Formula  Symmetry  System  Theory  Remark  Result
monoclinic In5S3Y3Zn  C2/m  -  ML-HSE06  -  estimated energy gap 0.00 eV
junction between AlGaN (Al content 12.5%) and In0.3125Al0.3125Ga0.375N grown on GaN(10−10)  -  -  ML-HSE06+SOC  this method failed a lab check  conduction band offset Ec(In0.3125Al0.3125Ga0.375N) − Ec(Al0.125Ga0.875N) -0.57 eV
(111) cubic PaPd2Sn surface  Fm-3m  -  ML-r2SCAN  -  electron work function 4.55 eV
Ba3Mn2O8  R-3m  (0001) surface, from the bulk band edges  ML-r²SCAN+U  -  ionization potential 3.59 eV